Machine-learning estimates, not calculations

## NbAu2(11-20)/Zr2InN(0001)
ML-estimated r²SCAN+rVV10 results
work per unit area to separate the interface into two free surfaces: 4.31 J/m^2

## TiSe2(0001)/Gd2BiO2(101)
ML-estimated r²SCAN+rVV10 results
work per unit area to separate the interface into two free surfaces: 0.91 J/m^2

## Ca(111) on MoN(10−11)
ML-estimated r²SCAN+rVV10 results
remark: this method has passed no lab check, and failed one on pairs that react
reversible work per unit area to separate the interface into two free surfaces: 2.66 J/m^2

## P6/mmm MgB2(0001) on I41md TaAs(101)
ML-estimated r²SCAN+rVV10 results
work per unit area to separate the interface into two free surfaces: 3.69 J/m^2

## AlTi4N3(0001)/Ir2Si(001)
ML-estimated r²SCAN+rVV10 results
work per unit area to separate the interface into two free surfaces: 5.5 J/m^2

## Ti2GaN(0001)/LaMg3(110)
ML-estimated r²SCAN+rVV10 results
work per unit area to separate the interface into two free surfaces: 2.82 J/m^2

## In(001)/OsAl2(110)
ML-estimated r²SCAN+rVV10 results
remark: this method failed a lab check: work of separation
work per unit area to separate the interface into two free surfaces: 2.09 J/m^2

## Zr(0001) on CaWO4(001) (scheelite structure)
ML-estimated r²SCAN+rVV10 results
remark: this method failed a lab check: a work of adhesion's change between two substrates
reversible work per unit area to separate the interface into two free surfaces: 2.16 J/m^2

## YPt2(111)/ZrIr3(100)
ML-estimated r²SCAN+rVV10 results
work per unit area to separate the interface into two free surfaces: 4.7 J/m^2

## Hf5Al3N(10-10)/Sc2Te3(001)
ML-estimated r²SCAN+rVV10 results
remark: this method failed a lab check: work of separation
work per unit area to separate the interface into two free surfaces: 1.15 J/m^2

## Rb2TeCl6(111)/ThO2(111)
ML-estimated r²SCAN+rVV10 results
work per unit area to separate the interface into two free surfaces: 0.49 J/m^2

## YGe3(021)/Cu(100)
ML-estimated r²SCAN+rVV10 results
work per unit area to separate the interface into two free surfaces: 2.3 J/m^2

## Pt(111)/Ba3P4(010)
ML-estimated r²SCAN+rVV10 results
remark: this method failed a lab check: work of separation
work per unit area to separate the interface into two free surfaces: 2.03 J/m^2

## ZrMo2(111)/cubic PbTiO3(100)
ML-estimated r²SCAN+rVV10 results
remark: this method failed a lab check: work of separation
work per unit area to separate the interface into two free surfaces: 2.89 J/m^2

## TmAu(110)/AlInN2(010) [wurtzite (10-10)]
ML-estimated r²SCAN+rVV10 results
remark: this method failed a lab check: work of separation
work per unit area to separate the interface into two free surfaces: 2.66 J/m^2

## cubic BN(100)/rhombohedral CuAlO2(01-12)
ML-estimated r²SCAN+rVV10 results
work per unit area to separate the interface into two free surfaces: 1.4 J/m^2

## Mo(110)/BaTe3(001)
ML-estimated r²SCAN+rVV10 results
remark: this method failed a lab check: work of separation
work per unit area to separate the interface into two free surfaces: 2.38 J/m^2

## V3B4(110)/TbAs(100)
ML-estimated r²SCAN+rVV10 results
work per unit area to separate the interface into two free surfaces: 2.13 J/m^2

## Fd-3m LaRu2(110) on P42/mnm RuO2(101)
ML-estimated r²SCAN+rVV10 results
work per unit area to separate the interface into two free surfaces: 3.36 J/m^2

## HfB2(11-20)/Ba2OTe(001)
ML-estimated r²SCAN+rVV10 results
remark: this method failed a lab check: work of separation
work per unit area to separate the interface into two free surfaces: 0.99 J/m^2

## Al3Sc(111) on K-terminated KMgF3(001)
ML-estimated r²SCAN+rVV10 results
remark: this method failed a lab check: a work of adhesion's change between two substrates
reversible work per unit area to separate the interface into two free surfaces: 0.32 J/m^2

## NbSi2(10-10)/Rh(110)
ML-estimated r²SCAN+rVV10 results
work per unit area to separate the interface into two free surfaces: 5.88 J/m^2

## P-6m2 TaN(11-20) on R-3m Bi(01-12)
ML-estimated r²SCAN+rVV10 results
work per unit area to separate the interface into two free surfaces: 2.02 J/m^2

## R-3m KTbS2(10-14) on Pa-3 PtAs2(110)
ML-estimated r²SCAN+rVV10 results
work per unit area to separate the interface into two free surfaces: 0.68 J/m^2